Surrogate-model predictions

β-Ga2O3, H interstitial beside a Cr interstitial by estimated HSE06 => reaction energy gain for Cr_i(+3) + H_i(+1) → Cr_i–H_i(+4) -0.9 eV
wurtzite GaN, Y replacing a Ga atom paired with a vacancy on the N site by surrogate HSE06 => binding energy of the pair in charge state 0 0.85 eV
4H-SiC, one Si atom in place of a host C atom adjacent to Mg substituting for Si by ML-predicted HSE06 => complex binding energy, Mg_Si(+1) + Si_C(+1) → Mg_Si–Si_C(+2) 2.65 eV
baddeleyite-type HfO2, Ba replacing a Hf atom paired with an extra, interstitial Fe atom by ML-predicted HSE06 (remark: shallow levels aren't counted) => transition level above valence band (+2/+1) 1.29 eV